Values estimated by a neural network for possibly hypothetical materials.

When Ba₂Na₃Sr₄Os₃N₁₂ in P2₁, No. 4 is calculated with ML-r2SCAN, the hole mass is 11 m_e. When C₁₄H₁₁NO in Pm, No. 6 is calculated with ML-r2SCAN+rVV10, the hole mass is 6 m_e. When Ag₂PdBr₆ in P3̄1m, No. 162 is calculated with ML-r2SCAN+rVV10, the hole mass is 1.7 m_e. We ran ML-r2SCAN on Li₃MoN₃ in Cc, No. 9 and found that its hole mass is 2.3 m_e.